Machine-learning estimates, not calculations

Task: estimate the ML-estimated HSE06 result for a complex of a bromine-for-oxygen substitution and interstitial nitrogen (Br_O–Nᵢ) in anatase TiO₂.
Answer: binding energy E_b (Br_O[+] + Nᵢ[-] ⇌ (Br_O-Nᵢ)[0], positive if bound) 0.11 eV

Q: What does ML-predicted HSE06 give for a complex of a lanthanum-for-silicon substitution and a phosphorus-for-germanium substitution (La_Si–P_Ge) in zinc-blende Si₀.₅Ge₀.₅ (an ordered alloy)?
A: The binding energy E_b (La_Si[0] + P_Ge[+] ⇌ (La_Si-P_Ge)[+], positive if bound) is 0.85 eV.

Q: What does ML-estimated r2SCAN give for titanium hopping between interstitial positions in AlN in P6₃mc, #186 (wurtzite, charge state +1)?
A: The migration barrier is 2.12 eV.

Q: What does ML-predicted HSE06 give for a complex of a magnesium-for-aluminum substitution and a zinc-for-aluminum substitution (Mg_Al–Zn_Al) in theta-Al₂O₃?
A: The binding energy E_b (Fermi level in the middle of the gap, positive if bound) is -0.53 eV.

Task: estimate the ML-predicted HSE06 result for a complex of the carbon self-interstitial and interstitial nitrogen (Cᵢ–Nᵢ) in C in Fd3̄m, #227.
Answer: binding energy E_b (neutral defects, positive if bound) 4.86 eV

Task: estimate the ML-HSE06 result for a complex of a germanium-for-hafnium substitution and interstitial iron (Ge_Hf–Feᵢ) in zircon-type HfSiO₄ (remark: shallow levels aren't counted).
Answer: E_CBM - E(2+/+) 4.38 eV

Task: estimate the surrogate HSE06 result for F on N's site next to Li on B's site in h-BN in P63/mmc.
Answer: binding energy E_b (F_N[2+] + Li_B[2-] ⇌ (F_N-Li_B)[0], positive if bound) 5.77 eV

Q: What does ML-HSE06 give for a vacancy of In next to interstitial vanadium (V, which isn't a vacancy) in zinc-blende InP in F-43m?
A: The binding energy E_b (V_In[-] + vanadiumᵢ[2+] ⇌ (V_In-vanadiumᵢ)[+], positive if bound) is 3.12 eV.

Q: What does estimated HSE06 give for a complex of an arsenic-for-oxygen substitution and a zirconium-for-indium substitution (As_O–Zr_In) in bixbyite In₂O₃ (remark: shallow levels aren't counted)?
A: The E_CBM - E(6+/4+) is 1.63 eV.

Q: What does ML-predicted r2SCAN give for tantalum hopping between interstitial positions in AlAs in F4̄3m, #216 (zinc-blende, charge state +1)?
A: The migration barrier is 1.77 eV.

Task: estimate the ML-predicted r2SCAN result for diffusion of the S_Te-V_Te complex in CdTe in F4̄3m, #216 (zinc-blende, charge state 0).
Answer: migration barrier 1.59 eV

Task: estimate the ML-r2SCAN result for Pd migration by the interstitial mechanism in Ga2O3 in C2/m (β-phase, charge +2).
Answer: migration barrier 0.92 eV

Q: What does ML-estimated HSE06 give for Ge on Ga's site next to Te on As's site in CuAu-I ordered InGaAs2 in P-4m2 (an ordered alloy)?
A: The binding energy E_b (neutral defects, positive if bound) is -0.47 eV.

Q: What does ML-predicted HSE06 give for Ge migration by the vacancy mechanism in ZnTe in F-43m (zinc-blende, on Zn's site, paired with a vacancy of Zn, charge 0)?
A: The migration barrier is 1.69 eV.

Task: estimate the surrogate HSE06 result for a complex of an aluminum-for-silicon substitution and a gallium-for-oxygen substitution (Al_Si–Ga_O) in low quartz (SiO₂) (remark: shallow levels aren't counted).
Answer: E_CBM - E(0/-) 2.72 eV

Q: What does ML-HSE06 give for a complex of a boron-for-carbon substitution and interstitial lithium (B_C–Liᵢ) in 4H-SiC in P6₃mc, #186?
A: The binding energy E_b (B_C[0] + Liᵢ[+] ⇌ (B_C-Liᵢ)[+], positive if bound) is 0.63 eV.

Task: estimate the ML-estimated HSE06 result for nitrogen hopping between interstitial positions in CaF₂ in Fm3̄m, #225 (fluorite-type, charge state -3).
Answer: migration barrier 1.42 eV

Task: estimate the ML-predicted HSE06 result for a complex of a titanium-for-zirconium substitution and interstitial nickel (Ti_Zr–Niᵢ) in m-ZrO₂ (remark: shallow levels aren't counted).
Answer: E(2+/+) - E_VBM 2.24 eV

Q: What does ML-predicted HSE06 give for a complex of a monovacancy and interstitial nitrogen (V_Si–Nᵢ) in c-Si?
A: The binding energy E_b (V_Si[-] + Nᵢ[0] ⇌ (V_Si-Nᵢ)[-], positive if bound) is 2.76 eV.

Task: estimate the surrogate HSE06 result for a complex of a carbon-for-silicon substitution and a chlorine-for-oxygen substitution (C_Si–Cl_O) in sinoite (Si₂N₂O).
Answer: binding energy E_b (C_Si[0] + Cl_O[+] ⇌ (C_Si-Cl_O)[+], positive if bound) 1.4 eV

Task: estimate the ML-estimated HSE06 result for tantalum hopping between interstitial positions in WS₂ in P6₃/mmc, #194 (bulk 2H, charge state 0).
Answer: migration barrier 1.67 eV

Q: What does ML-estimated HSE06 give for Mg on Cu's site next to Mo on Cu's site in Cu2O in Pn-3m?
A: The binding energy E_b (Mg_Cu[0] + Mo_Cu[0] ⇌ (Mg_Cu-Mo_Cu)[0], positive if bound) is 0.49 eV.

Q: What does estimated HSE06 give for a complex of a hafnium-for-lanthanum substitution and an antimony-for-lanthanum substitution (Hf_La–Sb_La) in A-type La₂O₃ (remark: shallow levels aren't counted)?
A: The E(3+/+) - E_VBM is 2.89 eV.

Q: What does ML-estimated HSE06 give for a complex of a scandium-for-zinc substitution and interstitial lithium (Sc_Zn–Liᵢ) in zinc-blende ZnS?
A: The binding energy E_b (Sc_Zn[+] + Liᵢ[+] ⇌ (Sc_Zn-Liᵢ)[2+], positive if bound) is -0.29 eV.

Task: estimate the estimated HSE06 result for a complex of a chlorine-for-oxygen substitution and a scandium-for-silicon substitution (Cl_O–Sc_Si) in zircon-type ZrSiO₄.
Answer: binding energy E_b (Cl_O[-] + Sc_Si[-] ⇌ (Cl_O-Sc_Si)[2-], positive if bound) 0.06 eV

Q: What does estimated HSE06 give for As on Hf's site next to Lu on Hf's site in HfO2 in Pca21?
A: The binding energy E_b (neutral defects, positive if bound) is 3.43 eV.

Task: estimate the ML-estimated HSE06 result for a vacancy of O next to interstitial vanadium (V, which isn't a vacancy) in MgO in Fm-3m.
Answer: binding energy E_b (V_O[0] + vanadiumᵢ[0] + e⁻ ⇌ (V_O-vanadiumᵢ)[-], positive if bound) 1.34 eV

Q: What does surrogate HSE06 give for gallium hopping between interstitial positions in LaAlO₃ in R3̄c, #167 (rhombohedral, charge state +3)?
A: The migration barrier is 0.91 eV.

Q: What does estimated HSE06 give for a complex of a hafnium-for-silicon substitution and an indium-for-silicon substitution (Hf_Si–In_Si) in beta-Si₃N₄ in P6₃/m, #176?
A: The binding energy E_b (Hf_Si[0] + In_Si[-] ⇌ (Hf_Si-In_Si)[-], positive if bound) is -0.08 eV.

Q: What does ML-predicted HSE06 give for phosphorus hopping between interstitial positions in WSe₂ in P6₃/mmc, #194 (bulk 2H, charge state -1)?
A: The migration barrier is 1.22 eV.

Task: estimate the ML-HSE06 result for chromium hopping between interstitial positions in YOF in R3̄m, #166 (rhombohedral, charge state +2).
Answer: migration barrier 1.93 eV

Q: What does estimated HSE06 give for a complex of an aluminum-for-zinc substitution and a phosphorus-for-oxygen substitution (Al_Zn–P_O) in InGaZnO₄ in P2/m, #10 (an ordered alloy)?
A: The binding energy E_b (Al_Zn[+] + P_O[+] ⇌ (Al_Zn-P_O)[2+], positive if bound) is -0.3 eV.